# A fitted model's guesses for known or invented materials (not simulated directly)

ML-HSE06 + SOC predicts that the interface of InAs with Ge0.9375Sn0.0625 (substrate: GaAs(001)) (remark: this method failed a lab check) has a hole barrier from the first layer into the second of -0.33 eV.